compound, symmetry, method, mean lattice thermal conductivity with one isotope of each element at 300 K by the Boltzmann equation in r2SCAN [W/(m K)]
NaBO2, I-42d, ML-r²SCAN, 11.7